Approximate values: calculated results with some random noise added.

Based on approximate r²SCAN, the migration barrier (along [0 0 1]) for Zn diffusing interstitially in rutile GeO2 (q = +2) is estimated at about 0.53 eV.
Based on approximate r²SCAN, the binding energy (positive if they attract) (Be_B(-1) + Mg_B(0) → Be_B–Mg_B(-1)) for Mg incorporated on the B sublattice complexed with Be incorporated on the B sublattice in h-BN (remark: Be_B–Mg_B(-1) has rearranged away from the named sites) is estimated at 0.63 eV.
Result for the Si0.5Ge0.5/amorphous Ti0.62(Si,Ge)0.38 interface (sample 1) with C in place of Si at site 2 of layer 3 (neighboring atoms: 2 Ge and 2 Si), approximate HSE06 + SOC level, shift of the electron barrier: about 0.15 eV.
Going by approximate r²SCAN, the migration barrier (in all three dimensions) for F-vacancy-assisted migration of F-site O in fluorite-type CaF2 (q = 0) should be 0.9 eV.
Approximate r2SCAN (VASP, relaxed) | the amorphous Ti0.50(Si,Ge)0.50 contact to Si0.5Ge0.5 with Si replaced by C at film site 7 (neighbouring atoms 7 Ti, 2 Ge and 1 Si, wide sample 3) | shift of the electron barrier | 0.1 eV
